Estimates from a network trained on simulations (not simulated directly).

compound	symmetry	method	reflectance (450 nm) [%]
Ti3Cr3O (titanium chromium oxide)	Fd-3m	ML-r2SCAN	56.0